Machine-learning estimates, not calculations

Crystal	Method	Remark	Ideal work of separation [J/m²]
film of cubic KCl(110) on orthorhombic RbO(011)	ML-predicted r2SCAN+rVV10	-	0.27
film of orthorhombic Pt2Ge3(001) on cubic KBr(100)	ML-predicted r2SCAN+rVV10	this method failed a lab check: work of separation	0.31
film of orthorhombic Nb2B3(010) on cubic YPt3(100)	ML-predicted r2SCAN+rVV10	-	4.96
film of α-Pt2Si(101) on hexagonal ScTe(10-10)	ML-predicted r2SCAN+rVV10	-	1.36